A fitted model's guesses for possibly hypothetical materials (not calculations)

We ran ML-r²SCAN on rhombohedral Sr₁₀N₅Br₄F (No. 166) and found that its effective hole mass is 18 m_e.
When Ba7Zn7Sb14MoO38 (P21) is calculated with ML-r²SCAN, the effective hole mass is 19 m_e.
When monoclinic LaAl₃Se₆ (No. 15) is calculated with ML-r²SCAN, the effective hole mass is 1.1 m_e.
When MgHf4(VO4)6 (Pc) is calculated with ML-r²SCAN, the effective hole mass is 14 m_e.
We ran ML-r2SCAN+rVV10 on tetragonal Ca₂PoF₂ (No. 139) and found that its effective hole mass is 0.5 m_e.
We ran ML-r2SCAN+rVV10 on Cs2AuPSe4 (Pbcm) and found that its effective hole mass is 1.5 m_e.
We ran ML-r²SCAN on LaAg2PuO2Te2 (P4mm) and found that its effective hole mass is 2.9 m_e.
When Pb2TmSbO6 (R-3) is calculated with ML-r²SCAN, the effective hole mass is 1.4 m_e.
When cubic Cs₂WO₄ (No. 215) is calculated with ML-r2SCAN+rVV10, the effective hole mass is 8 m_e.
When Na2MgTeS (P3m1) is calculated with ML-r2SCAN+rVV10, the effective hole mass is 1.1 m_e.
We ran ML-r2SCAN+rVV10 on orthorhombic C₆H₈MnO₄As₂ (No. 18) and found that its effective hole mass is 17 m_e.
When monoclinic C₄H₈BrN (No. 14) is calculated with ML-r2SCAN+rVV10, the effective hole mass is 6 m_e.
When triclinic Cs₄V₂Ag₄Se₂S₇ (No. 1) is calculated with ML-r²SCAN, the effective hole mass is 1.6 m_e.
When monoclinic Ba₂SrTi₂O₇ (No. 8) is calculated with ML-r2SCAN+rVV10, the effective hole mass is 2.5 m_e.
When K2O2 (Cmce) is calculated with ML-r²SCAN, the effective hole mass is 6 m_e.
We ran ML-r²SCAN on NaZn(AsH4)3 (P21/c) and found that its effective hole mass is 2.6 m_e.
We ran ML-r2SCAN+rVV10 on triclinic P₁₃H₁₆Ru (No. 2) and found that its effective hole mass is 10 m_e.
We ran ML-r²SCAN on tetragonal Na₂LiGaF₆ (No. 123) and found that its effective hole mass is 3.1 m_e.
We ran ML-r2SCAN+rVV10 on tetragonal K₅PO₂S (No. 123) and found that its effective hole mass is 2.8 m_e.
We ran ML-r2SCAN+rVV10 on triclinic Rb₁₅Li₃ThI₁₈NCl (No. 2) and found that its effective hole mass is 18 m_e.
When KSc3O5 (C2/m) is calculated with ML-r2SCAN+rVV10, the effective hole mass is 3 m_e.
When rhombohedral CsNa₂In₃F₁₂ (No. 166) is calculated with ML-r²SCAN, the effective hole mass is 16 m_e.
We ran ML-r2SCAN+rVV10 on Li3NpS4 (P2/c) and found that its effective hole mass is 3.2 m_e.
We ran ML-r²SCAN on GdY3Sc6Al2In4O24 (P42/mmc) and found that its effective hole mass is 1.9 m_e.
We ran ML-r2SCAN+U+rVV10 on trigonal CsGe₂VBr₈ (No. 147) and found that its effective hole mass is 3 m_e.
We ran ML-r2SCAN+rVV10 on monoclinic Tl₄Pb₉SI₁₉Br (No. 4) and found that its effective hole mass is 1.5 m_e.
We ran ML-r²SCAN on tetragonal KBF₄ (No. 140) and found that its effective hole mass is 17 m_e.
We ran ML-r²SCAN on monoclinic Y₂CaF₈ (No. 12) and found that its effective hole mass is 6 m_e.
When tetragonal Ni₄Ta₂O₉ (No. 119) is calculated with ML-r2SCAN+U, the effective hole mass is 4 m_e.
When monoclinic Na₂PbO₂ (No. 15) is calculated with ML-r2SCAN+U, the effective hole mass is 2.3 m_e.
When trigonal Cs₂AgNpI₆ (No. 164) is calculated with ML-r2SCAN+U+rVV10, the effective hole mass is 4 m_e.
When CsBiCaBr6 (P312) is calculated with ML-r2SCAN+rVV10, the effective hole mass is 12 m_e.